Approximate values from a learned model for possibly hypothetical materials

Compound  Functional  Remark  Estimated optical gap E$_{opt}$ from Tauc extrapolation [eV]
amorphous Hf28Ge52S20  ML-r2SCAN with HSE06's shift  a learned potential made the glass; this method failed a lab check  1.62
amorphous Ti38Sr32Al30 oxide  ML-r2SCAN with HSE06's shift  a learned potential made the glass; this method failed a lab check  4.71
amorphous Si86Se14 oxide  ML-r2SCAN with HSE06's shift  a learned potential made the glass; this method failed a lab check  5.94
a-Ta$_{0.54}$B$_{0.41}$Y$_{0.05}$O$_{2.04}$  ML-r2SCAN with HSE06's shift  a learned potential made the glass; this method failed a lab check  4.90
amorphous In11Ge14Se75  ML-r2SCAN with HSE06's shift  a learned potential made the glass; this method failed a lab check  1.55
a-Bi$_{0.74}$Ca$_{0.26}$O$_{1.37}$  ML-r2SCAN with HSE06's shift  a learned potential made the glass; this method failed a lab check  3.00
a-Ca$_{0.42}$Sc$_{0.32}$Ta$_{0.26}$O$_{1.55}$  ML-r2SCAN with HSE06's shift  a learned potential made the glass; this method failed a lab check  5.19
a-Y$_{0.49}$Zr$_{0.41}$Ti$_{0.1}$O$_{1.75}$  ML-r2SCAN with HSE06's shift  a learned potential made the glass; this method failed a lab check  4.62
a-Te$_{0.77}$Zr$_{0.15}$Se$_{0.08}$  ML-r2SCAN with HSE06's shift  a learned potential made the glass; this method failed a lab check  0.73
a-S$_{0.45}$Se$_{0.38}$Y$_{0.17}$  ML-r2SCAN with HSE06's shift  a learned potential made the glass; this method failed a lab check  1.81
a-Hf$_{0.32}$Y$_{0.27}$La$_{0.21}$Ti$_{0.2}$O$_{1.76}$  ML-r2SCAN with HSE06's shift  a learned potential made the glass; this method failed a lab check  4.57
amorphous Si73B20Al7 oxide  ML-r2SCAN with HSE06's shift  a learned potential made the glass; this method failed a lab check  7.86
a-Ge$_{0.59}$Pb$_{0.41}$O$_{1.59}$  ML-r2SCAN with HSE06's shift  a learned potential made the glass; this method failed a lab check  3.87
a-Al$_{0.4}$Pb$_{0.36}$Ga$_{0.24}$O$_{1.32}$  ML-r2SCAN with HSE06's shift  a learned potential made the glass; this method failed a lab check  3.46
amorphous La47Zr38Si10Hf5 oxide  ML-r2SCAN with HSE06's shift  a learned potential made the glass; this method failed a lab check  5.33
amorphous Sn55In33Ge7Si5 oxide  ML-r2SCAN with HSE06's shift  a learned potential made the glass; this method failed a lab check  2.33